Learned estimates of DFT results for known or invented materials (not first-principles results):

Sr8Cu3In4C5 in Immm, neutral Sr vacancy, Sr-rich by ML-DFT (r2SCAN) -> defect formation energy 2.13 eV
AlMo3B2N2(100) surface in Amm2 by ML-DFT (r2SCAN) -> DFT-r2SCAN COOH adsorption energy -1.78 eV
FeInS3 in P63/mmc by ML-r2SCAN+rVV10 -> bulk modulus 47.6 GPa
Sr3ErTl2BiO10(001) surface in P21 by ML-DFT (r2SCAN) (remark: 4f levels left out) -> E_vac − E_VBM 4.89 eV